Surrogate-model predictions

* monoclinic HfO2 (P2_1/c, #14), Be_i-Li_i: ML-estimated HSE Eb for (Be_i–Li_i) (q = -1) formed from Be_i (q = 0) + Li_i (q = -1) (positive means attraction) 0.79 eV